These calculated values have been blurred a little, so none is exact.

Density functional theory with approximate r²SCAN puts the metastable (-1/-2) thermodynamic transition level above the valence band edge for H_i–H_i in hexagonal lanthana at about 1.73 eV.
For the metastable (0/-1) thermodynamic transition level above the valence band edge for C on O's site next to Zr on Ga's site in beta-Ga2O3 (C2/m), the approximate r²SCAN value is about 2.42 eV.
Approximate HSE06 puts the metastable (-3/-4) thermodynamic transition level above the valence band edge for La on Hf's site next to W on Hf's site in HfZrO4 (Pc, an ordered alloy) (remark: some electrons of La_Hf–W_Hf(-4) may be the host's own) at about 5.2 eV.
For Sn_Si–Mg_Si in α-quartz silica (P3_221, no. 154) (remark: the host may rearrange around Mg_Si–Sn_Si(0)), the approximate HSE06 metastable (+1/0) thermodynamic transition level above the valence band edge is about 0.04 eV.
This section concerns C on O's site in HfZrO4 (Pc, an ordered alloy) (remark: the host may rearrange around C_O(+4)), whose metastable (+5/+4) thermodynamic transition level above the valence band edge in approximate HSE06 is about 1.58 eV.
Q: What is the approximate r²SCAN metastable (+5/+4) thermodynamic transition level above the valence band edge for H_i–S_O in m-hafnia (remark: S_O–H_i(+5) may not be converged; a level of S_O–H_i may be missing)? A: about 0.55 eV.
Note that the approximate r²SCAN metastable (0/-1) thermodynamic transition level above the valence band edge for V_Sn–Nb_Sn in cassiterite (tin dioxide) (remark: the host may rearrange around Nb_Sn–v_Sn(0); Nb_Sn–v_Sn can rearrange into a lower defect) is 1.1 eV.
The entry for O_i–H_i in zinc-blende Si0.5Ge0.5 (F-43m, no. 216, atomically ordered alloy) records the approximate HSE06 metastable (0/-1) thermodynamic transition level above the valence band edge as 0.6 eV.
Modelling H_i–Si_Y in cubic yttria with approximate r²SCAN, one finds that the metastable (+1/0) thermodynamic transition level above the valence band edge is 1.96 eV.
For the metastable (+6/+5) thermodynamic transition level above the valence band edge of Si_Hf–C_O in polar orthorhombic hafnia (Pca2_1, no. 29) (remark: the host may rearrange around C_O–Si_Hf(+6); C_O–Si_Hf(+6) may not be converged), approximate HSE06 yields 3.08 eV.
What does approximate r²SCAN give for the metastable (-2/-3) thermodynamic transition level above the valence band edge of V_Sr–Mg_Ti in antiferrodistortive STO (remark: sensitive to the host's soft mode; the perfect host can distort, which the reference lacks)? 0.04 eV.
Checked the approximate r²SCAN metastable (0/-1) thermodynamic transition level above the valence band edge for Mg_Hf–Ba_Hf in m-hafnia (remark: the host may rearrange around Ba_Hf–Mg_Hf(0)) and got about 0.56 eV.
At the approximate HSE06 level, the metastable (0/-1) thermodynamic transition level above the valence band edge for F_O–C_O in monoclinic gallium(III) oxide is 2.99 eV.
